Learned estimates of DFT results for materials that may not exist:

ML-HSE06 run on TaTe3 (Pmmn) finished: predicted band gap = 0.00 eV
ML-HSE06 run on CrCuMo2P2O11 (Pnma) finished: predicted band gap = 1.78 eV
ML-GW (G₀W₀@HSE06) run on BaHg4Te5 (I-4m2) finished: predicted band gap = 0.57 eV
ML-HSE06 run on TiSn4Te4As2Se (P6/m) finished: predicted band gap = 0.07 eV
ML-HSE06 run on Co6GeAs5 (C2/m) finished: predicted band gap = 0.00 eV
ML-HSE06 run on CsNa3TiO4 (P-1) finished: predicted band gap = 5.12 eV
ML-HSE06 run on Mg4Cd4O(O2)F12 (R3m) finished: predicted band gap = 3.34 eV
ML-HSE06 run on TlAcS2 (R-3m) finished: predicted band gap = 2.73 eV
ML-HSE06 run on Sr3PtTe4 (Pna21) finished: predicted band gap = 0.99 eV
ML-HSE06 run on Ba(OH)Br·2H2O (P4/nmm) finished: predicted band gap = 6.25 eV
ML-HSE06 run on Si10H20La2O2 (P-1) finished: predicted band gap = 3.04 eV
ML-DD-r²SCANH with spin-orbit coupling run on TlBaNbWO6 (R3) finished: predicted band gap = 0.87 eV
ML-HSE06 run on MgN (R3m) finished: predicted band gap = 1.90 eV
ML-HSE06 run on CsH3 (Cmcm) finished: predicted band gap = 4.12 eV
ML-HSE06 run on InU3O10 (P-1) finished: predicted band gap = 2.93 eV
ML-HSE06 run on Ge3(BF4)F5 (P2_1/c) finished: predicted band gap = 6.21 eV
ML-HSE06 run on Cs3PbCl5 (I4/mcm) finished: predicted band gap = 4.89 eV
ML-HSE06 run on Y3Ga3Fe3F26 (Cc) finished: predicted band gap = 2.78 eV
ML-GW (G₀W₀@HSE06) run on HfCdCu4SnS7 (P-1) finished: predicted band gap = 1.21 eV
ML-HSE06 run on TiPb7O16 (Fmmm) finished: predicted band gap = 0.87 eV
ML-HSE06 run on NaCs2AlF6 (Fm-3m) finished: predicted band gap = 9.46 eV
ML-HSE06 run on FFe4Ni (F-43m) finished: predicted band gap = 0.00 eV
ML-HSE06 run on RaPr2BeO5 (Cmce) (remark: 4f levels left out) finished: predicted band gap = 4.84 eV
ML-HSE06 run on Tl3PbI5 (P212121) finished: predicted band gap = 3.07 eV
ML-HSE06 run on TcOsSb4 (P2/m) finished: predicted band gap = 0.21 eV
ML-HSE06 with spin-orbit coupling run on CaMgHgTe3 (P321) finished: predicted band gap = 1.43 eV
ML-HSE06 run on TmAgTe2 (P-3m1) (remark: 4f levels left out) finished: predicted band gap = 1.26 eV
ML-HSE06 run on CeRhAs (Pnma) finished: predicted band gap = 0.00 eV
ML-HSE06 run on SrCu (Pm-3m) finished: predicted band gap = 0.00 eV
ML-evGW0 run on ScLa7N8 (C222_1) finished: predicted band gap = 1.11 eV
ML-HSE06 run on Ca3U3Zn2Cu2Sb8 (P-3m1) finished: predicted band gap = 0.00 eV
ML-HSE06 run on BaY2F8 (C2/m) finished: predicted band gap = 9.56 eV